To the reader: each result here is what a machine-learned model estimates the named functional would give, not a calculation or measurement. Some random noise has been added.

Property: complex binding energy (neutral defects, isolated defects minus complex); system: Mo in an interstitial position paired with Sb incorporated on the Si sublattice in hafnon (hafnium(IV) silicate); ML-HSE06 hybrid DFT value: about 1.40 eV.
Next is In(101) on MgF2(110) (rutile structure) with chlorine impurities at 2.0e14 cm⁻² where the two meet (remark: not checked against measurements), where ML-r2SCAN meta-GGA puts the relaxed work of separation at about 0.31 J m⁻².
We consider the Pd–Fe complex (Pd_Si–Fe_Si) in zinc blende Si0.5Ge0.5 (alloy with ordered site occupancy), for which the ML-HSE06 hybrid DFT pairing energy (energy released on pairing) for neutral defects is about 0.60 eV.
The ML-r2SCAN+rVV10 value of the relaxed work of separation for TiN(001) deposited over a sheet density of 7.5e14 fluorine atoms per cm² on C-terminated W2C(110) (ζ-Fe2N structure) (remark: this method has passed no lab check, and failed one on pairs that react) is 1.16 J m⁻².
In this work, the binding energy of the complex for neutral defects (positive = bound) for Fe_i-Cl_Si in elemental silicon at the ML-HSE06 hybrid DFT level is 2.01 eV.
In ML-HSE06 hybrid DFT, the interstitial binding energy (relative to the existing neutral cluster and a distant neutral interstitial, positive if bound) associated with diamond cubic Si (Fd-3m) containing hafnium at an interstitial site attached to a monovacancy with four In substituted in its first shell is 1.2 eV.
In this work, the binding energy (drop in energy from two distant neutral defects to one neutral pair) for a vacant Mo site in the first coordination shell of the copper-on-Mo substitution in 1L-MoS2 at the ML-HSE06 hybrid DFT level is 0.58 eV.
Our ML-HSE06 hybrid DFT estimate of the binding energy (positive if they attract) (between neutral defects) for N on O's site next to Si on Hf's site in HfO2 (Pca21) is 0.3 eV.
Going by ML-r2SCAN meta-GGA, the segregation energy (dopant energy at the best interface site minus that inside the semiconductor) for the a-Ta0.9Nb0.1O2.5/Si(100) interface with a single germanium atom replacing Si (remark: an idealized interface; a learned potential made the glass) should be 0.2 eV.
In ML-HSE06 hybrid DFT, the binding energy of the complex (neutral defects, positive means attraction) associated with the (Sn$_\text{Ti}$–P$_\text{O}$) defect complex in anatase (titanium dioxide) is -0.06 eV.
For In on Ce's site next to Sc on Ce's site in ceria (CeO2) (Fm-3m), we find the ML-HSE06 hybrid DFT binding energy (positive if they attract) (between neutral defects) to be about 0.45 eV.
According to ML-r2SCAN meta-GGA, the impurity-modified work of separation for TiN(001) (rock salt structure) coated with Ni(001), with 7.5 atoms/nm² of oxygen at the boundary (remark: not checked against measurements) equals 1.8 J m⁻².
Next is the interface between Sn(100) and TaN(10-11) (ε-TaN structure) containing chromium at a dose of 9.0e14 cm^-2 (remark: this method has passed no lab check, and failed one on pairs that react), where ML-r2SCAN+rVV10 puts the relaxed interfacial work of separation at 3.28 J m⁻².
